# ML estimates for known or invented materials (not first-principles results)

Q: What does ML-r2SCAN+rVV10 give for a film of Ti (0001) on N-terminated Ta2N (0001) (remark: this method failed a lab check)?
A: The ideal work of separation is 5.76 J/m².

Q: What does ML-r2SCAN+rVV10 with HSE06 band edges give for a film of P6/mmm YSi2 (11-20) on Pa-3 FeS2 (100) (remark: this method failed a lab check)?
A: The n-type Schottky barrier is 0.37 eV.

Q: What does ML-r2SCAN+rVV10 give for MnAl10V2CrCo2 (P4/mmm) (remark: without LO-TO splitting)?
A: The top zone-centre optical mode is 421 1/cm.

Q: What does an ML model of the study of adsorption in HSE06+D4 (starting from r2SCAN's structures) give for the LuPtSn (211) surface (F-43m)?
A: The CH3 adsorption energy (HSE06+D4) is 0.20 eV.